Approximate values from a learned model for possibly hypothetical materials

crystal & symmetry & method & predicted band gap with spin-orbit coupling [eV] \\
\hline
LiCa$_2$ReP$_4$ (lithium calcium rhenium phosphide) & Pmn2$_1$, No. 31 & ML-r²SCAN & 1.16 \\